amorphous Ge42Te55Se3 by ML-r2SCAN+rVV10 (remark: a learned potential made the glass) -> formation energy 0.1 eV/atom